Estimates from a network trained on simulations for possibly hypothetical materials (not calculations):

## β-AlIn0.5Ga0.5O3/β-AlGaO3 on β-Al0.25In0.25Ga1.5O3(010)
an ML model of a dielectric-dependent hybrid + SOC results
remark: this method failed a lab check
ΔEv (β-AlIn0.5Ga0.5O3 relative to β-AlGaO3): -0.1 eV

## BaBe2V2O8 in I41/acd
ML-r2SCAN+U results
B0: 89 GPa

## Ga4GeO8 in C2/m, Ge self-interstitial
ML-hybrid DFT (HSE06) results
remark: further charges may be stable
E(+/0) - E_VBM: 3.9 eV

## Cd3Te2Se in Cc
ML-r2SCAN+rVV10 results
directionally averaged lattice thermal conductivity κl at 300 K for a monoisotopic composition (Peierls–Boltzmann equation, r2SCAN): 3 W/m-K

## LaNb7O12 in P21/c, interstitial H
ML-hybrid DFT (HSE06) results
remark: further charges may be stable
E(+/0) - E_VBM: 1.2 eV

## PdGeSeS2 in C2/m, (131) surface, from the bulk band edges
ML-hybrid DFT (HSE06) results
E_vac − E_VBM: 6.5 eV

## Ni4GaGeSi2 in Pm
ML-r2SCAN+rVV10 results
free-carrier plasma frequency: 5.4 eV

## Fe5Rh24(110) in I-43m
ML-DFT (r2SCAN) results
surface energy: 2.4 J m⁻²

## Sn8H6CuP3O2 in P21/c
ML-hybrid DFT (HSE06) results
predicted bandgap: 1.1 eV

## K0.5Na0.5TaO3/YScO3 interface (substrate: SrSnO3(001))
an ML model of a dielectric-dependent hybrid + SOC results
remark: this method failed a lab check
ΔEv (K0.5Na0.5TaO3 relative to YScO3): 0.0 eV

## Pm-3m NiAl(110) on Ama2 Sr2GeSe4(100)
ML-r2SCAN+rVV10 with HSE06 band edges results
remark: this method failed a lab check
n-type Schottky barrier: 0.7 eV

## P in Ir at 550 K
ML-DFT (r2SCAN) results
free energy change per solute atom on segregation from the bulk to grain boundaries: -1.8 eV

## V2CS(101) in I41/amd
ML-DFT (r2SCAN) results
surface energy: 1.2 J m⁻²

## SrSF in Cmce, H interstitial defect, at the allowed chemical potentials that minimize its formation energy
ML-r2SCAN with HSE06 band edges results
remark: further charges may be stable
formation energy with the Fermi level at midgap: 1.2 eV

## MgIrZn2 in I4/mmm
ML-DFT (r2SCAN) results
B0: 137 GPa

## PtTe on 3C-SiC(001)
ML-r2SCAN with HSE06 band edges results
remark: this method failed a lab check
n-type Schottky barrier: 0.5 eV

## Ba4Sb2S(116) in I-42d
ML-r2SCAN+rVV10 results
E_vac − E_VBM: 3.3 eV

## InGaAs (In content 87.5%)/In0.6875Ga0.3125As0.5P0.5 interface (substrate: InP(110))
ML-HSE06 + SOC results
remark: this method failed a lab check
ΔEc (In0.6875Ga0.3125As0.5P0.5 relative to In0.875Ga0.125As): 0.2 eV

## CsSr2PuO5 in Immm
an ML model of an optimally tuned hybrid with spin-orbit coupling results
predicted bandgap: 3.9 eV

## C2/m Sc2Si2O7(110) on F-43m ZnTe(110)
ML-r2SCAN+rVV10 with HSE06 band edges results
ΔEv (Sc2Si2O7 relative to ZnTe): -3.5 eV

## SrCa2W2N12 in R3c
ML-r2SCAN, averaged at 300 K, over all directions results
average hole effective mass: 7 m_0

## Si0.232B0.768:H glass (31 at.% H, density 2.183 g/cm³)
ML-r2SCAN+rVV10 results
remark: a learned potential made the glass
formation energy per atom (E_form): 0.2 eV atom⁻¹

## Hg2MgO3 in Cmc21
ML-DFT (r2SCAN) results
free-carrier plasma frequency: 0.6 eV

## Ba2Ge3SbSe8 in Pnma
ML-r2SCAN+rVV10 and HSE06 results
static dielectric constant κ: 17

## Y2CuN in Cmcm
ML-DFT (r2SCAN) results
B0: 101 GPa

## hexagonal WN(0001)/tetragonal AgLaOS(001) interface, lattice match 3
ML-r2SCAN+rVV10 results
remark: this method failed a lab check
ideal work of separation (W_sep): 2.3 J m⁻²

## RbK2CuF8 in Fdd2
ML-DFT (r2SCAN) results
electron band mass: 10 m_0

## orthorhombic BaAg2(011)/body-centered tetragonal In(101) interface
ML-r2SCAN+rVV10 results
remark: this method failed a lab check
ideal work of separation (W_sep): 1.2 J m⁻²

## interface between crystalline RhWC2 and HfSiO4
ML-DFT (r2SCAN) results
remark: a learned potential made the glass
unrelaxed work of separation: 0.8 J m⁻²

## amorphous Y65Sr24Sb11 oxide
ML-hybrid DFT (HSE06) results
remark: a learned potential made the glass
predicted band gap Eg including band-tail states: 4.3 eV

## monolayer GeS on TaS2
ML-r2SCAN+rVV10 results
unrelaxed work of separation W_sep: 0.4 J m⁻²

## ZnIn2SiN4(010) in Pna21
ML-DFT (r2SCAN) results
surface energy: 1.6 J m⁻²